Values estimated by a neural network for known or invented materials (not calculations):

monoclinic Be2 I6 Pd1 (C2/m)
functional: ML-r²SCAN
remark: without LO-TO splitting
highest phonon wavenumber at q = 0 (without LO–TO splitting): 518 cm⁻¹

hexagonal B6 Ca6 F4 Nb4 O23 (P63mc)
functional: ML-r²SCAN
remark: without LO-TO splitting
highest phonon wavenumber at q = 0 (without LO–TO splitting): 1316 cm⁻¹